Calculated results with some random noise added

Within approximate HSE06, an interstitial F atom next to the Sr-on-Hf substitution in monoclinic HfO2 [P21/c] (remark: Sr_Hf–F_i(0) can rearrange into a lower defect; the host may rearrange around Sr_Hf–F_i(0); Sr_Hf–F_i can rearrange into a lower defect; the host may rearrange around Sr_Hf(0); the host may rearrange around F_i(0); F_i can rearrange into a lower defect) is found to have a binding energy (positive if they attract) (between neutral defects) of 1.88 eV.